Estimated by a model fitted to DFT

Compound & Theory & Ideal work of separation (W$_{sep}$) [J m-2] \\
\hline
cubic YPt$_{2}$(100)/cubic TiW(111) [bcc (111)] & surrogate r2SCAN+rVV10 & 4.32 \\